In place of calculations or measurements, all entries below give a machine-learned model's estimate of what the named method would yield. Some random noise has been added.

With ML-r2SCAN meta-GGA, the segregation energy (minimum dopant energy over interface sites minus its energy within the semiconductor) for IrO2 on Si (110) with an interstitial lithium atom at the interface (remark: an idealized interface) is about -1.0 eV.
Going by ML-HSE06 hybrid DFT, the binding energy E$_{b}$ (neutral pair from neutral constituents, positive if bound) for interstitial C next to interstitial Pd in HfSiO4 (I41/amd) should be about 4.65 eV.
Our ML-HSE06 hybrid DFT estimate of the interstitial binding energy (relative to the existing neutral cluster and a distant neutral interstitial, positive if bound) for interstitial aluminum held at a dopant-vacancy complex of composition Zn3V in Ge is about 3.38 eV.
Our ML-r2SCAN+rVV10 estimate of the work of separation (relaxed separated slabs minus the joined interface, per unit area, with the impurity on its preferred side) for Cd (0001) bonded to polar orthorhombic hafnia-structured HfO2 (110) with carbon at 0.90 monolayer coverage in between (remark: this method failed a lab check: a work of adhesion's change between two substrates) is 0.60 J m-2.
For the tantalum interstitial held at the vacancy-dopant cluster S2V in Si (silicon), the sequential binding energy (energy with which the preformed neutral cluster holds one further neutral interstitial) expected from ML-HSE06 hybrid DFT is 2.7 eV.
The entry for a Cd–Pt defect pair (Cd_{Si}–Pt_{Si}) in zinc-blende SiGe (compositionally ordered alloy) records the ML-HSE06 hybrid DFT binding energy of the complex (neutral defects, positive means attraction) as 0.32 eV.
Within the ML-r2SCAN meta-GGA approximation, the interface segregation energy for an interface between Sr and SiGe (001) containing a substitutional gallium atom (remark: an idealized interface) takes the value -0.5 eV.
The predicted binding energy (positive if they attract) (between neutral defects) for the In_Si–Y_Si complex in elemental silicon, using ML-HSE06 hybrid DFT, is 1.1 eV.
Using ML-HSE06 hybrid DFT, we find that the binding energy (positive if they attract) (between neutral defects) for the lanthanum–vacancy complex (LaSi–VGe) in zinc blende SiGe (ordered alloy phase) is 2.9 eV.
ML-r2SCAN meta-GGA relaxed work of separation for Nb (110) bonded to LiYF4 (101) with 1.08 ML of hydrogen in between (remark: not checked against measurements): 0.4 J m-2.
Here the relaxed work of separation (cost per unit area of detaching the film, with the impurity on the more favourable face) for VB (111) covered first with chlorine at a dose of 1.3e15 cm^-2 and then with Re (0001) (remark: not checked against measurements) is given by ML-r2SCAN meta-GGA as 1.9 J m-2.
